crystal & symmetry & case & method & remark & result \\
\hline
trigonal NbSnGeWNO$_{7}$ & P$\bar{3}$ & - & ML-r2SCANh & without LO-TO splitting & top zone-centre optical mode 976 cm^-1 \\
cubic Sr$_{4}$As$_{2}$O & F$\bar{4}$3m & - & ML-r2SCAN+rVV10 & - & bulk modulus K 42.8 GPa \\
monoclinic BaGeS$_{2}$ & P2$_{1}$/c & boron substituting for germanium & ML-HSE06 hybrid DFT & further charges may be stable & acceptor level (-/0) above E$_{v}$ 1.50 eV \\
InSbS$_{3}$(001) (Pnma) on a Na$_{2}$Se(111) (Fm$\bar{3}$m) substrate & - & - & ML-r2SCAN+rVV10 with HSE06 band edges & - & E$_{v}$(film) - E$_{v}$(substrate) -1.33 eV \\
Cu$_{3}$Au(111)–Al-terminated γ-LiAlO2-structured LiAlO$_{2}$(101) interface & - & - & ML-r2SCAN+rVV10 with HSE06 band edges & - & electron Schottky barrier 3.36 eV \\
ZnFeCrO4 & Imma & - & ML-HSE06 hybrid DFT & - & predicted E$_{g}$ 2.73 eV \\
PdCoO$_{2}$(0001) (R$\bar{3}$m) on top of TiPtSn(110) (F$\bar{4}$3m) & - & - & ML-r2SCAN+rVV10 with HSE06 band edges & this method failed a lab check & electron Schottky barrier 0.87 eV \\
cubic LiMoRuGa & F$\bar{4}$3m & (2 1 1)-oriented surface & ML-r2SCAN meta-GGA & - & electron work function 3.78 eV \\
orthorhombic Rh$_{2}$CuAl$_{3}$ & Cmmm & - & ML-r2SCAN meta-GGA & - & predicted E$_{g}$ 0.00 eV \\
Ca2Pd3Ag4 & Fmmm & (001) surface & ML-r2SCAN meta-GGA & - & surface energy 1.04 J m⁻² \\
AlBi3Se3S3 & R3m & - & ML-r2SCAN+rVV10 & - & static dielectric constant κ 44.3 \\
NaTaO3/SrZr0.75Ge0.25O3 on SrTiO3(001) & - & - & an ML model of a dielectric-dependent hybrid+SOC & this method failed a lab check & E$_{c}$(second layer) - E$_{c}$(first layer) 1.72 eV \\
monoclinic Sr$_{2}$LaScO$_{5}$ & P2$_{1}$ & (0 0 1)-oriented surface, from the bulk band edges & ML-HSE06 hybrid DFT & - & ionization potential 4.97 eV \\
bilayer MgMoTeO6 & - & - & ML-r2SCAN+rVV10 & this method failed a lab check & W$_{sep}$ 0.513 J m⁻² \\
CoSn(10$\bar{1}$0) (P6/mmm) deposited on MgF$_{2}$(110) (P4$_{2}$/mnm) & - & - & ML-r2SCAN+rVV10 & this method failed a lab check & ideal work of separation 0.49 J m⁻² \\
cubic Hf$_{3}$Zn$_{3}$Sb & Fd$\bar{3}$m & neutral hafnium vacancy defect, Hf-rich & ML-r2SCAN meta-GGA & - & formation energy 1.75 eV \\
a-Zr$_{0.11}$Si$_{0.46}$As$_{0.24}$Se$_{0.19}$ & - & - & ML-r2SCAN+rVV10 & a learned potential made the glass & energy of formation from the elements -0.22 eV atom⁻¹ \\
LaNbO4 & Pccn & O migration by the vacancy mechanism, charge: -2, path: the easiest & ML-HSE06 on a learned potential's paths & - & migration energy barrier 0.39 eV \\
Hf5Al8IrRu9 & Cmc21 & - & ML-r2SCAN meta-GGA & - & enthalpy of formation -0.81 eV atom⁻¹ \\
hexagonal BaInGe & P6$_{3}$/mmc & neutral germanium vacancy defect, Ge-rich & ML-r2SCAN meta-GGA & - & formation energy 1.39 eV \\
1L-GeSe on an Y(0001) electrode & - & - & ML-r2SCAN+rVV10 & - & unrelaxed separation energy per unit area 4.29 J m⁻² \\
orthorhombic Nb$_{4}$Ru$_{5}$Ir$_{4}$ & Ima2 & - & ML-r2SCAN meta-GGA & - & bulk modulus K 299 GPa \\
PbHfO$_{3}$/La$_{0.5}$Bi$_{0.5}$LuO$_{3}$ interface, pseudomorphic on LaYO$_{3}$(001) & - & - & an ML model of a dielectric-dependent hybrid+SOC & this method failed a lab check & E$_{v}$(first layer) - E$_{v}$(second layer) -0.02 eV \\
trigonal CaPtC & P$\bar{3}$m1 & (0001)-oriented surface & ML-r2SCAN meta-GGA & - & surface energy 0.90 J m⁻² \\
monoclinic Na$_{3}$ReN$_{3}$ & P2$_{1}$/c & (0 1 0)-oriented surface & ML-r2SCAN meta-GGA & - & ionization potential 2.61 eV \\
orthorhombic TiO$_{2}$ & Pbca & lithium interstitial, under the most favorable growth conditions for the defect & ML-r2SCAN with HSE06 band edges & further charges may be stable & defect formation energy with E$_{F}$ halfway between the VBM and CBM -1.15 eV \\
amorphous S92Zr8 oxynitride with 76% N & - & - & ML-r2SCAN+rVV10 & a learned potential made the glass & elastic modulus (E) 61 GPa \\
orthorhombic RbAuThS$_{3}$ & Cmcm & - & ML-r2SCAN+rVV10 & - & effective mass of electrons 1.06 m_0 \\
β-Al1.5In0.5O3/β-Al1.5Ga0.5O3 on β-Ga2O3(010) & - & - & an ML model of a dielectric-dependent hybrid+SOC & this method failed a lab check & E$_{v}$(first layer) - E$_{v}$(second layer) -0.12 eV \\
triclinic Sr$_{6}$Bi$_{2}$O$_{11}$ & P1 & - & ML-r2SCAN+U & - & bulk modulus K 89 GPa \\
a-Al$_{0.73}$Na$_{0.27}$O$_{1.23}$ & - & - & ML-r2SCAN+rVV10 & a learned potential made the glass & gravimetric density 2.75 g cm⁻³ \\
triclinic Sr$_{8}$BiZr$_{7}$O$_{24}$ & P$\bar{1}$ & oxygen vacancy defect & ML-DD-RSH-CAM & further charges may be stable & acceptor level (-/0) above E$_{v}$ 2.32 eV \\